Within ML-DFT (r2SCAN), Ba6 Ca1 F12 I2 (P6̄) is found to have a static permittivity of 10.1.
Within ML-hybrid DFT (HSE06), Mn21 Si28 Sn4 Ta3 Zr16 (I4/mmm) is found to have a predicted band gap of 0.00 eV.
A Cl-site vacancy in Cl1 Cr1 O4 Sc1 (P1̄) (Δμ at the growth limit of lowest defect ΔH_f) was studied in ML-r2SCAN with HSE06 band edges (remark: further charges may be stable), where its formation energy with Fermi level in mid gap equals 0.23 eV.
Within ML-r2SCAN+rVV10, F18 In1 Sb3 Y2 (R3) is found to have a predicted band gap of 4.95 eV.
La2PdPt2 (P4/mbm) was studied in ML-DFT (r2SCAN), where its resistivity at 300 K equals 37.5 μΩ cm.
Within ML-DFT (r2SCAN), F4 Ra1 Zn1 (Pnma) is found to have a bulk modulus of 61 GPa.
a GaAsSb (43.75% Sb)/Al₀.₅₆₂₅Ga₀.₄₃₇₅As₀.₇₅P₀.₂₅ heterostructure (substrate: InP(001)) was studied in ML-HSE06 + spin-orbit coupling (remark: this method failed a lab check), where its hole barrier from the first layer into the second equals 0.56 eV.
Within ML-DFT (r2SCAN), the dinickel germanide/diamond(100) interface is found to have an interface energy of 3.91 J/m².
Within ML-GW (G0W0@HSE06), As5 F19 Ge1 Tl6 (P6₃mc) is found to have a predicted band gap of 5.77 eV.
a Ti₃C₂Cl₂ contact to MoSSe monolayer (Se side down) was studied in ML-r2SCAN+rVV10, where its unrelaxed work of separation equals 0.29 J/m².
Within ML-HSE06 + spin-orbit coupling, an InGaAs (50% In)/cadmium selenide heterostructure (substrate: GaSb(110)) (remark: this method failed a lab check) is found to have a hole barrier from the first layer into the second of 0.92 eV.
Within ML-r2SCAN with HSE06 band edges, N on O's site in DyBa2O4I (P21/m) (remark: further charges may be stable; 4f levels left out) is found to have a transition level above valence band (0/-1) of 2.08 eV.
amorphous Si48Mg36K16 oxide was studied in ML-r2SCAN with HSE06's shift (remark: a learned potential made the glass; this method failed a lab check), where its predicted Tauc gap equals 5.72 eV.
A neutral Ni-site vacancy in Cr1 Ni1 P2 Sr1 (I4̄m2) (under nickel-rich conditions) was studied in ML-DFT (r2SCAN), where its defect formation energy equals 1.14 eV.
A F-site vacancy in Cl1 F6 Rb3 Sr2 (R3̄c) was studied in ML-r2SCAN with HSE06 band edges (remark: further charges may be stable), where its transition level above valence band (+1/0) equals 5.55 eV.
SrYBiSe4 (P2/m) (at 300 K) was studied in ML-r2SCAN+rVV10, where its isotopically pure lattice thermal conductivity equals 2.89 W/(m K).
C3 Ca3 P2 Sr2 (Pnma) was studied in ML-DFT (r2SCAN), where its energy of formation equals -0.75 eV per atom.
Within an ML model of a dielectric-dependent hybrid + spin-orbit coupling, β-Al0.75Ga1.25O3/β-Al0.75In0.5Ga0.75O3 on β-Al0.5Ga1.5O3(−201) (remark: this method failed a lab check) is found to have a hole barrier from the first layer into the second of -0.46 eV.
Within ML-DFT (r2SCAN), Au2 B1 Ga4 Pt4 Sc3 (C2/m) is found to have a shear modulus of 40.6 GPa.
Ba2LuO5 (P2/c) was studied in ML-DFT (r2SCAN), where its static permittivity equals 16.5.
F11 Rb1 Tc2 (Ibam) was studied in ML-DFT (r2SCAN), where its electronic permittivity equals 2.46.
In0.25Ga0.75As/GaAs0.5625P0.4375 on ZnSe0.9375Te0.0625(001) was studied in ML-HSE06 + spin-orbit coupling (remark: this method failed a lab check), where its electron barrier from the first layer into the second equals 0.50 eV.
the Pt host with Bi solute at T = 550 K was studied in ML-DFT (r2SCAN), where its free energy of segregation to grain boundaries equals -0.72 eV.
Ag16 Hf1 Hg8 S24 Se8 Sn7 (Cm) was studied in ML-r2SCAN+rVV10, where its shear modulus equals 12.0 GPa.